Properties predicted by machine learning for real and hypothetical materials.

## CaMn(SO<sub>4</sub>)<sub>2</sub> (I-4m2)
ML-HSE06 hybrid DFT results
high-frequency dielectric constant: 2.7

## BaMg(SeS<sub>4</sub>)<sub>2</sub> (R-3)
ML-r2SCAN meta-GGA results
high-frequency dielectric constant: 5.7

## W (Pm-3n), dilute As solute
ML-r2SCAN meta-GGA results
solution enthalpy referenced to the pure solute element: 1.5 eV

## CaYMo<sub>2</sub>O<sub>8</sub> (I-4)
ML-r2SCAN+U results
remark: without LO-TO splitting
highest Γ-point phonon frequency: 869 cm⁻¹

## Cs3RbSb4Te4Se4 (P21)
ML-r2SCAN+rVV10 results
remark: without LO-TO splitting
highest Γ-point phonon frequency: 221 cm⁻¹

## Ti<sub>2</sub>Ge<sub>2</sub>Hf<sub>2</sub>InGa (P-4m2)
ML-r2SCAN meta-GGA results
plasma frequency: 3.3 eV

## B<sub>10</sub>P<sub>2</sub>N<sub>2</sub>O<sub>9</sub> (P-1)
ML-r2SCANh results
high-frequency dielectric constant: 2.9

## amorphous Co67Ge33 oxide
ML-r2SCAN meta-GGA results
remark: a learned potential made the glass
DC dielectric constant: 11

## Rb3Sr2UTe6 (P-1)
ML-r2SCAN+rVV10 results
formation energy: -1.4 eV per atom

## Fe<sub>2</sub>Ga<sub>2</sub>Se<sub>5</sub>(40-1) slab (C2/m)
ML-r2SCAN+rVV10 results
ionization potential: 4.9 eV

## C14H14BrNO5 (P21)
ML-r2SCAN+rVV10 results
electron band mass: 9 m₀

## Rb<sub>3</sub>NaZn<sub>2</sub>H<sub>8</sub> (P-3m1)
ML-r2SCAN meta-GGA results
electron band mass: 0.5 m₀

## K<sub>x</sub>Ag<sub>1−x</sub>TaO<sub>3</sub> (x = 0.5)/K<sub>x</sub>Na<sub>1−x</sub>TaO<sub>3</sub> (x = 0.5) grown on LaSc<sub>0.5</sub>Lu<sub>0.5</sub>O<sub>3</sub>(001)
an ML model of a dielectric-dependent hybrid + spin-orbit coupling results
remark: this method failed a lab check
barrier height for holes going from K<sub>0.5</sub>Ag<sub>0.5</sub>TaO<sub>3</sub> to K<sub>0.5</sub>Na<sub>0.5</sub>TaO<sub>3</sub>: 0.1 eV

## fluorite-type BaF<sub>2</sub>(110) with a Na(110) overlayer
ML-r2SCAN+rVV10 results
remark: this method failed a lab check
separation work: 0.4 J/m²

## bilayer of InNH<sub>3</sub>F<sub>3</sub>
ML-r2SCAN+rVV10 results
remark: this method failed a lab check
work of adhesion (W<sub>ad</sub>): 0.53 J/m²

## NiGaO3 (Ibca), (111) surface
ML-r2SCAN meta-GGA results
ionization potential: 6.3 eV

## CaZnS<sub>2</sub> (P-4m2)
ML-r2SCAN, averaged at 300 K, over all directions results
⟨m<sub>h</sub>*⟩: 1.7 m₀

## Ba<sub>6</sub>GeN<sub>2</sub>Se(010) slab (Pmn2<sub>1</sub>)
ML-r2SCAN meta-GGA results
ionization potential: 1.9 eV

## CoAl/N-terminated diamond(100)
ML-r2SCAN meta-GGA results
interfacial energy σ: 2.9 J/m²

## SnSi<sub>23</sub>Se<sub>48</sub> (C2), substitutional tungsten impurity at the tin site (W<sub>Sn</sub>)
ML-r2SCAN+rVV10 with HSE06 band edges results
remark: further charges may be stable
donor level (0/+1) above E<sub>v</sub>: 0.7 eV

## Bi3Os4Ru2O15 (P-1)
ML-r2SCAN meta-GGA results
predicted band-gap energy: 0.0 eV

## cubic Th(110) on a cubic BeTe(100) substrate
ML-r2SCAN+rVV10 with HSE06 band edges results
remark: this method failed a lab check
Schottky barrier Φ<sub>n</sub>: 1.2 eV

## ZrAs on 3C-SiC(001)
ML-r2SCAN meta-GGA results
interfacial energy σ: 2.1 J/m²

## In2VF4 (Pbam)
ML-r2SCAN+U results
plasma frequency: 2.0 eV

## Mn<sub>6</sub>Al<sub>4</sub>N<sub>5</sub> (Cm)
ML-r2SCAN meta-GGA results
modulus of rigidity: 83 GPa

## AgLu(SeO<sub>4</sub>)<sub>2</sub> (P-3)
ML-r2SCAN meta-GGA results
electron band mass: 0.5 m₀

## cubic KF(100) on top of tetragonal CuGaS<sub>2</sub>(110)
ML-r2SCAN+rVV10 with HSE06 band edges results
barrier height for holes going from KF to CuGaS<sub>2</sub>: -3.5 eV

## V<sub>2</sub>CrMn (Fm-3m)
ML-r2SCAN meta-GGA results
predicted band-gap energy: 0.0 eV

## Rh<sub>5</sub>O<sub>6</sub> (C2/m)
ML-r2SCAN meta-GGA results
intraband plasma energy at the r2SCAN level: 2.2 eV

## cubic ScS(100) on an orthorhombic Ca<sub>2</sub>Si(001) substrate
ML-r2SCAN+rVV10 with HSE06 band edges results
remark: this method failed a lab check
Schottky barrier Φ<sub>n</sub>: 0.5 eV

## AgMg(110) on MoC(10−11) (tungsten carbide structure)
ML-r2SCAN+rVV10 results
remark: this method failed a lab check
separation work: 2.3 J/m²

## Cs<sub>2</sub>HgS<sub>2</sub>(100) slab (I4/mmm)
ML-r2SCAN+rVV10 results
E<sub>surf</sub>: 0.2 J/m²